Within ML-r²SCAN+rVV10, Cu3Au(111) on a V-terminated SrVO3(001) substrate (remark: this method failed a lab check) is found to have a work of adhesion (at most twice the metal's surface energy) of 1.15 J/m².
Os(0001) on SrO(001) (rock salt structure) was studied in ML-r²SCAN+rVV10 (remark: this method failed a lab check), where its work of adhesion (at most twice the metal's surface energy) equals 0.96 J/m².